Estimates for ideal, clean interfaces

cubic TbMg(110) with an orthorhombic ScSi(010) overlayer by ML-predicted r2SCAN+rVV10 => ideal work of separation (W<sub>sep</sub>) 1.84 J m-2
P3112 V6C5(0001) on Fm-3m HoTe(100) by ML-predicted r2SCAN+rVV10 => ideal work of separation (W<sub>sep</sub>) 2.2 J m-2